cubic MoCaSr₂O₆ (Fm3̄m) | ML-r2SCAN | Eb (hole polaron) 314 meV
tetragonal Zn₂AgBO₄ (I4̄2m) | ML-r2SCAN | Eb (hole polaron) 197 meV
Cu4In3GaSe8 (P1) | ML-r2SCAN | Eb (hole polaron) 8.3 meV
tetragonal BiO₂ (I4₁/a) | ML-r2SCAN | Eb (hole polaron) 162 meV
tetragonal In₂SiSe (I4̄2d) | ML-r2SCAN | Eb (hole polaron) 9.9 meV
orthorhombic ZnSiAsP (I2₁2₁2₁) | ML-r2SCAN | Eb (hole polaron) 6.6 meV
Sc2SiO4S (Pbcm) | ML-r2SCAN | Eb (hole polaron) 198 meV
tetragonal Zn₂HgCaS₄ (I4̄2m) | ML-r2SCAN | Eb (hole polaron) 63 meV
triclinic C₁₁H₁₈INO (P1̄) | ML-r2SCAN | Eb (hole polaron) 184 meV
ScNbO4 (C2/m) | ML-r2SCAN | Eb (hole polaron) 404 meV
cubic Sc₄Au₃BiO₁₂ (Im3̄) | ML-r2SCAN | Eb (hole polaron) 162 meV
orthorhombic Y₃SbO₇ (Cmcm) | ML-r2SCAN | Eb (hole polaron) 269 meV
monoclinic Ni₃Zn₂O₈ (C2/m) | ML-r2SCAN+U | Eb (hole polaron) 67 meV
TaOBr3 (P-421m) | ML-r2SCAN+rVV10 and r2SCAN | Eb (hole polaron) 134 meV
orthorhombic Mg₄Te₃Se (Pmm2) | ML-r2SCAN+rVV10 and r2SCAN | Eb (hole polaron) 44 meV
trigonal Mg₃CdO₄ (P3m1) | ML-r2SCAN | Eb (hole polaron) 303 meV
MgAl2CdSnS3 (P-4m2) | ML-r2SCAN | Eb (hole polaron) 32 meV
Zn2SeS (P-4m2) | ML-r2SCAN | Eb (hole polaron) 33 meV
triclinic Cu₁₆Sb₂Si₇Se₂₃ (P1) | ML-r2SCAN | Eb (hole polaron) 8.6 meV
cubic BeS (F4̄3m) | ML-r2SCAN | Eb (hole polaron) 65 meV
Si6As8Se3 (P-1) | ML-r2SCAN | Eb (hole polaron) 8.4 meV
Hf(C2O4)(OH)2 (C2/c) | ML-r2SCAN | Eb (hole polaron) 351 meV
monoclinic Zn₃Te₂S (Cc) | ML-r2SCAN+rVV10 and r2SCAN | Eb (hole polaron) 18.3 meV
monoclinic Al₁₂Ge₃Mo₂S₃O₂₄ (C2/m) | ML-r2SCAN | Eb (hole polaron) 333 meV
monoclinic SnSbBS₄ (P2₁) | ML-r2SCAN+rVV10 and r2SCAN | Eb (hole polaron) 57 meV
orthorhombic Mn₂SrBaS₄ (Imma) | ML-r2SCAN+rVV10 and r2SCAN | Eb (hole polaron) 89 meV
monoclinic Y₂Pt₂O₇ (Pm) | ML-r2SCAN | Eb (hole polaron) 111 meV
Ca3SbCl3 (Pm-3m) | ML-r2SCAN+rVV10 and r2SCAN | Eb (hole polaron) 55 meV
monoclinic La₄N₂S₃ (C2/m) | ML-r2SCAN+rVV10 and r2SCAN | Eb (hole polaron) 108 meV
monoclinic ZrB₂O₆H₂ (C2/c) | ML-r2SCAN | Eb (hole polaron) 400 meV
hexagonal AlMgLa₃S₇ (P6₃) | ML-r2SCAN | Eb (hole polaron) 82 meV
triclinic Ta₂SnO₆ (P1̄) | ML-r2SCAN | Eb (hole polaron) 241 meV